Source of all values: a machine-learned model estimating the named method's output, not calculations or measurements. Some random noise has been added.

Here the pair stabilization energy (energy saved by combining two neutral defects into a neutral complex) for Na occupying one N site and the B interstitial side by side in orthorhombic Si2N2O is given by ML-predicted HSE06 as 5.84 eV.
The entry for substitutional Zn on the Zr site immediately neighbouring Zr at an interstitial site in ZrSiO4 (I41/amd) records the ML-predicted HSE06 binding energy (drop in energy from two distant neutral defects to one neutral pair) as 8.6 eV.
The ML-predicted r2SCAN+rVV10 number for the relaxed separation energy per unit area of an interface holding F at 6.0 atoms per nm² between Cu(001) and ZrN(001) (rock salt structure) (remark: this method has passed no lab check, and failed one on pairs that react) is 0.9 J/m2.
Applied to the Ag(001)/wurtzite-type ZnO(10-10) interface after the addition of 0.92 ML of H (remark: this method failed a lab check: a work of adhesion's change between two substrates), ML-predicted r2SCAN+rVV10 gives the relaxed separation work as about 0.90 J/m².
Result for a single Co interstitial added to a vacancy whose nearest neighbours include three Te in germanium (remark: all defects neutral), ML-predicted HSE06 level, incremental interstitial binding energy: 2.2 eV.
